All values below are estimates from a machine-learned model of what the named method would give, not calculations or measurements. Some random noise has been added.

If ML-r2SCAN+rVV10 is used for Bi(0001) on baddeleyite-type ZrO2(001) with F impurities at 1.2e15 cm⁻² trapped beneath the film (remark: this method failed a lab check: a work of adhesion's change between two substrates), the resulting relaxed separation work (lower of the values for leaving the impurity on the film or on the substrate) is about 1.1 J/m2.
ML-r2SCAN+rVV10 predicts the impurity-modified work of separation for Mo(110) bonded to Y2O3(110) (bixbyite structure) with B impurities at 7.6e14 cm⁻² in between (remark: this method failed a lab check: a work of adhesion's change between two substrates) to be about 2.4 J/m2.
Here the work of separation after relaxation for Cu(001)/TiO2-ended BaTiO3(001) (cubic perovskite structure) with H at 1/3 monolayer coverage between film and substrate (remark: this method failed a lab check: a work of adhesion's change between two substrates) is given by ML-r2SCAN+rVV10 as 0.9 J/m².
Within ML-r2SCAN, the relaxed work of separation (cost per unit area of detaching the film, with the impurity on the more favourable face) for Mo(110) bonded to N-ended Ta2N(11-21) (ε-Fe2N structure) with a sheet density of 2.9e14 C atoms per cm² in between (remark: not checked against measurements) comes to about 3.2 J/m2.
Turning to lithium niobate-type LiTaO3(10-10) coated with Tl(0001), with O at 1.67 monolayer coverage at the boundary (remark: this method failed a lab check: a work of adhesion's change between two substrates), the ML-r2SCAN+rVV10 work of separation amounts to 0.22 J/m2.
Estimated relaxed separation work for NiAl(110) bonded to YF3(010) (β-YF3 structure) with O at 0.19 monolayer coverage in between (remark: not checked against measurements) (ML-r2SCAN): about 0.7 J/m2.
We consider the Cr(110)/NbO(110) (niobium monoxide structure) interface after the addition of 1.3e15 atoms/cm² of N (remark: not checked against measurements), for which the ML-r2SCAN relaxed adhesion energy (work per area to split the interface, minimized over which surface keeps the impurity) is 3.5 J/m².
Our ML-r2SCAN estimate of the impurity-modified work of separation for TiN(110) (rock salt structure) coated with Cr(110), with B impurities at 2.6e14 cm⁻² at the boundary (remark: not checked against measurements) is 4.33 J/m2.
The relaxed film-substrate work of separation for TiN(001) on CrB-type VB(111) with H at a dose of 4.8e14 cm^-2 trapped beneath the film (remark: not checked against measurements), according to ML-r2SCAN, is about 0.8 J/m2.
If ML-r2SCAN is used for the Nb(110)-on-corundum-type Al2O3(11-20) interface carrying a sheet density of 2.8e14 F atoms per cm² (remark: not checked against measurements), the resulting work of adhesion (energy per area to part the interface into relaxed surfaces, leaving the impurity where the energy is lower) is 1.88 J/m2.
Evaluating the work of separation for Rh(001) on PtCoO2(01-12) (delafossite structure) with H at a dose of 5.8e14 cm^-2 between them (remark: this method has passed no lab check, and failed one on pairs that react) with ML-r2SCAN+rVV10 gives 2.48 J/m².
Property: work of separation; system: an interface holding C at an areal density of 10.4 nm^-2 between Cu(001) and rock salt-type TaN(001) (remark: not checked against measurements); ML-r2SCAN value: about 2.4 J/m2.
Checked the ML-r2SCAN+rVV10 interfacial work of separation for the Zr(0001)/rhombohedral trifluoride-type AlF3(11-20) junction incorporating Mn at 5.8 atoms per nm² (remark: this method failed a lab check: a work of adhesion's change between two substrates) and got 1.0 J/m2.
With exchange and correlation described by ML-r2SCAN+rVV10, the relaxed work of separation (cost per unit area of detaching the film, with the impurity on the more favourable face) for the Os(0001)/PbF2(110) (fluorite structure) stack with O impurities at 7.1e14 cm⁻² between the layers (remark: this method failed a lab check: a work of adhesion's change between two substrates) is 0.4 J/m2.
When Ir(111)/rock salt-type KCl(001) with 9.3e14 atoms/cm² of S between film and substrate (remark: not checked against measurements) is treated with ML-r2SCAN, the work of separation (relaxed, with the impurity staying on whichever surface gives the lower energy) is about 0.2 J/m².
The ML-r2SCAN+rVV10 number for the work of separation (relaxed separated slabs minus the joined interface, per unit area, with the impurity on its preferred side) of a layer of TiN(001) on a substrate of ZrO2(210) (polar orthorhombic hafnia structure) with Ti impurities at 7.8e14 cm⁻² sandwiched between them (remark: this method failed a lab check: a work of adhesion's change between two substrates) is 3.1 J/m².
According to ML-r2SCAN+rVV10, the relaxed work of adhesion for NiAl(110) on NiSi(111) (MnP structure) with an amount of B equivalent to 1/4 ML where the two meet (remark: this method has passed no lab check, and failed one on pairs that react) equals about 3.1 J/m².
For a system consisting of β-YF3-type YF3(001) coated with Os(0001), with 0.43 ML of O at the boundary (remark: not checked against measurements), the ML-r2SCAN relaxed work of separation (cost per unit area of detaching the film, with the impurity on the more favourable face) is 0.25 J/m².
